- Sr₂Li₃Sc₃Fe₂N₆(011) slab (Pmmn): ML-r2SCAN meta-GGA work function 2.35 eV
- NiSnP(10-2) slab (P2₁/c): ML-r2SCAN meta-GGA work function 4.58 eV
- ScTi₄Mg₃(10-11) slab (R3m): ML-r2SCAN meta-GGA work function 3.58 eV
- TiPt₂(10-11) slab (P6/mmm): ML-r2SCAN meta-GGA work function 4.69 eV